Cu2IrSn5 in I-42d, no. 122 was studied in ML-DFT-r2SCAN, where its saturation magnetic polarisation Js equals 0.019 T.
La4Se2SO in R-3m, no. 166 was studied in ML-r2SCAN+rVV10, where its width of the hyperbolic region equals 0.000 eV.
Zr4NiAu in P4/mcc was studied in ML-DFT-r2SCAN, where its imaginary permittivity ε″ at 633 nm equals 19.6.
Within ML-r2SCAN+U, LiCoRhF6 in P312 is found to have a mean phonon frequency of 305 cm⁻¹.
Within ML-DD-r2SCANH with spin-orbit coupling, Li2Nb3F9 in P-1, no. 2 is found to have a bandgap difference (lowest direct − fundamental, DD-r2SCANH) of 0.004 eV.
Within ML-r2SCAN+rVV10, amorphous Ge75Si14Cu11 oxide (remark: a learned potential made the glass) is found to have a bond length averaged over all bonds of 1.765 Å.
Within ML-r2SCAN+U, VCoO4 in I41md is found to have a phonon free energy at 100 K of 79.7 meV per atom.
Within ML-r2SCAN+rVV10, a t-HfO2 (001)/monoclinic ScNbO4 (110) stack is found to have a smallest cross-interface atomic separation of 2.01 Å.
Within ML-r2SCAN+rVV10, against HSE06's band edges, P on the S site in Mg2Cd3TeS4 in I-4m2, no. 119 is found to have a deepest defect energy level (above the VBM or below the CBM, whichever is closer) of 0.53 eV.
Within ML-DFT-r2SCAN, LuAuSb in P63mc, no. 186 is found to have a Young's modulus (Y) of 68 GPa.
A (1 0 0) slab of RbYCl4 in I-43d, no. 220 was studied in ML-DFT-r2SCAN, where its filled surface-state level above Ev equals 0.294 eV.
La8RuIr2Pd in P2/m was studied in ML-DFT-r2SCAN, where its density of states at the Fermi energy equals 0.82 per eV per atom.